Machine-learning estimates, not calculations

estimated r2SCAN+rVV10 predicts that Bi4Se3(0001) deposited on Ba2OTe(001) (remark: this method failed a lab check: work of separation) has an interfacial work of separation of 0.36 J/m².
estimated r2SCAN+rVV10 predicts that Co2B(101) deposited on YNi2(100) has an interfacial work of separation of 3.94 J/m².
estimated r2SCAN+rVV10 gives BeS(100) deposited on K2PtCl6(100) an interfacial work of separation of 0.54 J/m².
estimated r2SCAN+rVV10 predicts that rhombohedral LaAlO3(10-14) deposited on BiAlO3(11-20) has an interfacial work of separation of 3.51 J/m².